Machine-learning estimates, not calculations

I-43d Y2C3(100) on Fd-3m ZnAl2O4(100); ML-predicted r²SCAN+rVV10 (remark: this method failed a lab check: work of separation); work of separation W_sep: 2.82 J m-2